Q: What does ML-DFT-HSE06 give for Al2 Cl2 S1 Se1 [P6_3/m, #176]?
A: The predicted least direct gap is 4.70 eV.